Values estimated by a neural network for materials that may not exist (not first-principles results).

ML-DFT (r2SCAN) run on intermetallic CaLaCuAu (space group #216) finished: plasma energy ħω_p = 4.81 eV
ML-DFT (r2SCAN) run on intermetallic LuAlGa2Sn3 (space group #129) finished: plasma energy ħω_p = 5.99 eV
ML-DFT (r2SCAN) run on ScZrSe2 (scandium zirconium selenide) (space group #187) finished: plasma energy ħω_p = 2.93 eV
ML-DFT (r2SCAN) run on YAu8 (space group I4/mmm) finished: plasma energy ħω_p = 5.39 eV
ML-DFT (r2SCAN) run on intermetallic TiTaMo2 (space group #225) finished: plasma energy ħω_p = 7.76 eV
ML-DFT (r2SCAN) run on intermetallic Zr2LaZn (space group #123) finished: plasma energy ħω_p = 3.62 eV
ML-DFT (r2SCAN) run on ScCo6Sb4 (scandium cobalt antimonide) (space group #187) finished: plasma energy ħω_p = 1.64 eV
ML-DFT (r2SCAN) run on intermetallic Sr2CoCu6Zn (space group #65) finished: plasma energy ħω_p = 2.97 eV
ML-DFT (r2SCAN) run on intermetallic FeRh2Zn3 (space group #123) finished: r2SCAN plasma frequency = 4.45 eV
ML-DFT (r2SCAN) run on intermetallic Sr3Pd4Pb4 (space group #71) finished: plasma energy ħω_p = 3.53 eV
ML-DFT (r2SCAN) run on Rh6PSb2 (space group #12) finished: plasma energy ħω_p = 3.34 eV
ML-DFT (r2SCAN) run on Sr6TaO8 (strontium tantalum oxide) (space group #225) finished: plasma energy ħω_p = 1.55 eV
ML-DFT (r2SCAN) run on intermetallic ScGa4 (space group #87) finished: plasma energy ħω_p = 5.93 eV
ML-DFT (r2SCAN) run on NbPd5P (niobium palladium phosphide) (space group #123) finished: plasma energy ħω_p = 2.97 eV
ML-DFT (r2SCAN) run on intermetallic La2IrGa (space group #11) finished: plasma energy ħω_p = 3.02 eV
ML-DFT (r2SCAN) run on Cu6AuO8 (space group Immm) finished: plasma energy ħω_p = 1.19 eV